# Approximate values from a learned model for possibly hypothetical materials (not calculations)

| Crystal | Space group | System | Theory | Remark | Result |
|---|---|---|---|---|---|
| KW₅ReAsTe₇ | No. 6 | - | ML-r²SCAN | - | predicted bandgap 0.0 eV |
| Ti₆FeS₂ | No. 189 | (10-10) slab | ML-PBEsol | - | electron work function 3.7 eV |
| Hg in Ag at 750 K | - | - | ML-r²SCAN | - | intergranular segregation free energy -0.1 eV |
| ThSiC₂ | No. 14 | temperature: 300 | ML-r²SCAN | - | isotopically pure average lattice thermal conductivity at 300 K (r2SCAN, BTE) 5 W/(m·K) |
| amorphous Ba₀.₇₉Y₀.₂₁O₁.₁₀₅ | - | - | ML-r²SCAN+rVV10 | a learned potential made the glass | ρ 5.4 g/cm^3 |
| ScCo/BP(110) contact | - | - | ML-r²SCAN | - | interfacial energy per unit area (γ_int) 0.5 J/m2 |
| cubic Mg₂GeO₄(110)/ScAlAs₂(010) (Pmc2₁) [wurtzite (10-10)] junction, lattice match 2 | - | - | ML-r²SCAN+rVV10 | this method failed a lab check | separation work 2.1 J/m2 |
| In₀.₁₂₅Al₀.₈₁₂₅Ga₀.₀₆₂₅N–AlGaN (93.75% Al) heterointerface, (10−10) orientation, at the in-plane lattice constant of GaN | - | - | ML-HSE06+SOC | this method failed a lab check | conduction band offset of Al₀.₉₃₇₅Ga₀.₀₆₂₅N with respect to In₀.₁₂₅Al₀.₈₁₂₅Ga₀.₀₆₂₅N 0.6 eV |